Predictions of a model fitted to DFT for possibly hypothetical materials (not first-principles results)

Ga6SbIO14F2 (#12) was studied in ML-r2SCAN, where its formation energy from the elements equals -1.73 eV atom⁻¹.
ZnNiIrCu (#160) was studied in ML-r2SCAN, where its formation energy from the elements equals -0.06 eV atom⁻¹.